The numbers that follow are not calculations or measurements: all are machine-learned estimates of what the specified method would give. Some random noise has been added.

According to ML-estimated r2SCAN, the solute segregation energy (energy with the dopant at its preferred interface site less that with it in the semiconductor) for interstitial Zn located at the Si(001)/amorphous Al0.6Ti0.4O1.7 boundary (remark: an idealized interface; a learned potential made the glass) equals -0.9 eV.
When substitutional Pd on the Ge site directly beside Pd substituting for Ge in SiGe, ordered as zinc blende (the real alloy is random) is treated with ML-estimated HSE06, the pairing energy (isolated neutral defects minus neutral pair, positive if bound) is 0.46 eV.
If ML-estimated r2SCAN is used for the Pb(001)/Al-ended Ti2AlN(0001) (211 MAX structure) interface with 4.8 Mg atoms per square nanometre (remark: not checked against measurements), the resulting work of adhesion (energy per area to part the interface into relaxed surfaces, leaving the impurity where the energy is lower) is 0.92 J/m2.
Checked the ML-estimated HSE06 interstitial-to-cluster binding energy for the vacancy-dopant cluster Ga3V in Si after capturing one Zr atom in an interstitial position (remark: all defects neutral) and got 2.03 eV.
This section concerns the first-neighbour pair formed by a single Se atom replacing Si and substitutional Fe on the Si site in Si, whose neutral-state binding energy in ML-estimated HSE06 is 2.35 eV.
With exchange and correlation described by ML-estimated r2SCAN+rVV10, the film-substrate work of separation (including relaxation, with the impurity remaining on the surface where it is more stable) for an overlayer of Pd(111) on BaO-ended cubic perovskite-type BaSnO3(001) with an amount of S equivalent to 0.53 ML at the buried interface (remark: this method failed a lab check: a work of adhesion's change between two substrates) is 0.7 J/m2.
Density functional theory with ML-estimated r2SCAN+rVV10 puts the relaxed separation energy per unit area for the Al3Sc(111)/molybdenum disilicide-type WSi2(001) boundary decorated with 7.3e14 atoms/cm² of Cl (remark: this method has passed no lab check, and failed one on pairs that react) at about 0.7 J/m2.
[ML-estimated r2SCAN] The relaxed interfacial work of separation for ζ-Fe2N-type Mo2C(111) coated with In(101), with H at 3.1 atoms per nm² at the boundary (remark: not checked against measurements) is about 1.5 J/m².
